Formula & Space group & Case & Theory & Remark & Ionization energy [eV] \\
\hline
cadmium metaarsenate & P42/mnm & (1 0 0) slab & ML-DFT-r2SCAN & - & 8.02 \\
Co2InAlO6 & R3 & (10-17) slab & ML-r2SCAN+U & - & 5.93 \\
Pr4PdO7 & C2/m & (0 0 1) slab & ML-r2SCAN+U+rVV10 & 4f levels left out & 5.20 \\
YNb4Cr4In3O28 & Imm2 & (1 5 2) slab & ML-r2SCAN+rVV10 & - & 7.66 \\
Ag2MgSiSe4 & Pc & (2 1 0) slab & ML-r2SCAN+rVV10 & - & 5.79 \\
Li2MgC3 & P-4n2 & (1 0 3) slab & ML-r2SCAN+rVV10 & - & 3.25 \\
Y2Ti2S7 & Fd-3m & (1 1 0) slab & ML-DFT-r2SCAN & - & 5.81 \\
mercury(II) iodate & P21 & (1 0 -2) slab & ML-r2SCAN+rVV10 & - & 7.06 \\
B3C3N2 & Ama2 & (1 1 0) slab & ML-DFT-r2SCAN & - & 5.45 \\
cobalt aluminum oxide & Fd-3m & (1 0 0) slab & ML-DFT-r2SCAN & - & 4.72 \\
Ba2NpO4 & I4/mmm & (1 1 6) slab & ML-DFT-r2SCAN & - & 2.34 \\
HNaSb2Se4 & P2/c & (0 0 1) slab & ML-r2SCAN+rVV10 & - & 5.30 \\
YBiTe3 & R3m & (10-14) slab & ML-DFT-r2SCAN & - & 5.11 \\
scandium orthoniobate & Pbca & (0 0 1) slab & ML-DFT-r2SCAN & - & 7.46 \\
CsLaI4 & C2/c & (1 0 0) slab & ML-r2SCAN+rVV10 & - & 6.16 \\
PbSm2HfO7 & Ama2 & (110) surface & ML-DFT-r2SCAN & 4f levels left out & 6.26 \\